Estimated by a model fitted to DFT

| Formula | Method | Remark | Work of separation [J/m²] |
|---|---|---|---|
| Cr(100) on hexagonal NbN(10-10) | ML-r2SCAN+rVV10 | - | 4.28 |
| TiN(001)/orthorhombic perovskite-type LaInO3(010) | ML-r2SCAN+rVV10 | this method failed a lab check: a work of adhesion's change between two substrates | 2.54 |
| Pd13Te3(111) on SiC2N4(111) | ML-r2SCAN+rVV10 | this method failed a lab check: work of separation | 1.31 |
| AuSn4(001) on NbAs(001) | ML-r2SCAN+rVV10 | - | 2.71 |
| YPt2(110) on MoSi2(001) | ML-r2SCAN+rVV10 | - | 3.66 |
| ScPt3(110) on YPt2(110) | ML-r2SCAN+rVV10 | - | 4.41 |
| Co2MnSi(111) on Ti8C5(0001) | ML-r2SCAN+rVV10 | - | 4.57 |
| ZrRu(110) on CoPt(101) | ML-r2SCAN+rVV10 | - | 4.55 |